ML estimates for materials that may not exist (not simulated directly)

| Crystal | Symmetry | System | Method | Remark | (0/−) thermodynamic transition level above the valence band edge [eV] |
|---|---|---|---|---|---|
| Hg1 Li1 Na1 O2 | No. 129 | Ho-for-Na substitution | ML-DD-RSH-CAM | further charges may be stable; 4f levels left out | 4.27 |
| Rb2AgNbS4 | Fddd | interstitial H | ML-HSE06 | further charges may be stable | 2.40 |
| BaZrO3 (barium zirconium oxide) | #140 | Al_Zr defect | ML-DD-RSH-CAM | further charges may be stable | 1.71 |
| InAl31N32 (indium aluminum nitride) | #215 | Al_In defect | ML-HSE06 | further charges may be stable | 4.81 |